Estimated by a model fitted to DFT

Crystal & Theory & Remark & Work of separation [J/m^2] \\
\hline
P-6m2 WC(10-10) on Fm-3m Co2MnSi(211) & surrogate r2SCAN+rVV10 & - & 4.18 \\
Chevrel-phase Mo₃Te₄(01-12)/SiO₂(100) (P4₁2₁2) junction & surrogate r2SCAN+rVV10 & this method failed a lab check: work of separation & 1.31 \\
hexagonal TiB₂(0001)/orthorhombic LaRhO₃(110) junction & surrogate r2SCAN+rVV10 & this method failed a lab check: work of separation & 5.01 \\
tetragonal Ta₂B(001)/face-centered cubic Al(110) junction & surrogate r2SCAN+rVV10 & - & 3.64 \\
antifluorite Rh₂P(100)/cubic TiC(100) junction & surrogate r2SCAN+rVV10 & - & 3.64 \\
MAX-phase Zr₂InN(10-10)/calcium ferrite-type SrIn₂O₄(101) junction & surrogate r2SCAN+rVV10 & this method failed a lab check: work of separation & 2.42 \\
hexagonal MoC(10-10)/L12-ordered CuAu₃(111) junction & surrogate r2SCAN+rVV10 & - & 2.66 \\
Im-3m Mo(110) on Ccce AuSn4(010) & surrogate r2SCAN+rVV10 & - & 2.9 \\
cubic CoCr₂O₄(100)/orthorhombic PrScO₃(100) junction & surrogate r2SCAN+rVV10 & - & 2.39 \\
tetragonal WB(001)/cubic CuCl(110) junction & surrogate r2SCAN+rVV10 & this method failed a lab check: work of separation & 1.42 \\
tetragonal Pt₂Si(112)/orthorhombic ScSi(010) junction & surrogate r2SCAN+rVV10 & - & 3.18 \\
orthorhombic Nb₂B₃(010)/cubic MgAu(110) junction & surrogate r2SCAN+rVV10 & - & 2.85 \\
TiSi₂(001) (Fddd)/D8m W₅Si₃(110) junction & surrogate r2SCAN+rVV10 & - & 4.26 \\
F-43m Li2AgSb(100) on Fm-3m LiI(100) & surrogate r2SCAN+rVV10 & - & 0.34 \\
Cmcm TaB(111) on Pc Ag2ZnSiO4(010) & surrogate r2SCAN+rVV10 & this method failed a lab check: work of separation & 2.75 \\
Hf(0001) on Sr-ended SrHfO3(101) (orthorhombic perovskite structure) & surrogate r2SCAN+rVV10 & this method failed a lab check: a work of adhesion's change between two substrates & 1.4 \\
tetragonal HgI₂(001)/cubic ZrO₂(111) junction & surrogate r2SCAN+rVV10 & - & 0.26 \\
half-Heusler ZrCoBi(100)/tetragonal CdSnAs₂(100) junction & surrogate r2SCAN+rVV10 & - & 1.47 \\
cubic CsPbBr₃(100)/cubic MgSe(100) junction & surrogate r2SCAN+rVV10 & - & 0.39 \\
t-ZrO₂(101)/trigonal MgCl₂(0001) junction & surrogate r2SCAN+rVV10 & - & 0.34 \\
Ni(111) on K-ended KMgF3(001) (cubic perovskite structure) & surrogate r2SCAN+rVV10 & this method failed a lab check: a work of adhesion's change between two substrates & 0.33 \\
B2 NdCd(111)/rhombohedral La₄Ti₃O₁₂(0001) junction & surrogate r2SCAN+rVV10 & this method failed a lab check: work of separation & 2 \\
face-centered cubic Au(111)/monoclinic TaAs₂(10-1) junction & surrogate r2SCAN+rVV10 & - & 1.43 \\
Pm-3m TiIr3(100) on C2/m Hf2Te(001) & surrogate r2SCAN+rVV10 & - & 2.81 \\